Neural-network predictions for materials that may not exist (not first-principles results):

* thallium monosulfide (R3m, No. 160): ML-r2SCAN+rVV10 predicted E_gap 0.51 eV
* Hf2CBi2 (R-3m): ML-r2SCAN+rVV10 bare plasma frequency ωpl 5.55 eV
* La2FeCrS6 (P-1, No. 2): ML-r2SCAN+U formation enthalpy -1.60 eV per atom
* Zr3Cd/amorphous HfO2 gate stack: ML-r²SCAN (remark: a learned potential made the glass; this method failed a lab check) eWF 3.50 eV